Machine-learning estimates for materials that may not exist:

Crystal, Symmetry, Case, Method, Remark, Result
film of Au (111) on X2 oxyorthosilicate-type Y2SiO5 (−111), -, -, ML-r2SCAN+rVV10, this method failed a lab check, work of separation 0.81 J m⁻²
LaH2 on GaP(001), -, -, ML-r2SCAN with HSE06 band edges, this method failed a lab check, Schottky barrier Φ_n 0.78 eV
TaHfP2(10-12), P63/mmc, -, ML-r2SCAN, -, work function 4.04 eV
MoCrF7, P21/c, -, ML-r2SCAN+U, -, electron effective mass 9.3 m0
"In0.8125Al0.1875As0.875P0.125–Cd0.875Mg0.125S0.625Se0.375 heterointerface, pseudomorphic on InP(001)", -, -, ML-HSE06 + spin-orbit coupling, this method failed a lab check, conduction band offset E_c(Cd0.875Mg0.125S0.625Se0.375) − E_c(In0.8125Al0.1875As0.875P0.125) -0.03 eV
W5Si3 (110)/cubic HfO2 (110) contact, -, -, ML-r2SCAN+rVV10 with HSE06 band edges, this method failed a lab check, Schottky barrier Φ_n 1.65 eV
MgCu2BPt4, Fd-3m, "single Mg ↔ Cu site swap, charge: 0", ML-r2SCAN, -, energy required to interchange two atoms on nearby lattice sites 0.36 eV
LaW on amorphous ZrO2, -, -, ML-r2SCAN, a learned potential made the glass, unrelaxed interfacial separation energy per unit area 3.34 J m⁻²